# A fitted model's guesses for real and hypothetical materials

[ML-r2SCAN with HSE06's shift] amorphous Ti87La13 oxide (remark: a learned potential made the glass; this method failed a lab check): predicted E_Tauc = 4.09 eV
[ML-r2SCAN+rVV10] CsSnOSe2 in P-1, no. 2, (100) facet: surface energy per unit area = 0.22 J m⁻²
[ML-r2SCAN+rVV10] Cd(IO3)2 in P-1: electron effective mass m* = 1.31 m_0
[ML-HSE06 with spin-orbit coupling where it matters] Rb3LiTlRhBr8 in P-3m1, carriers: both: electron effective mass m* = 0.85 m_0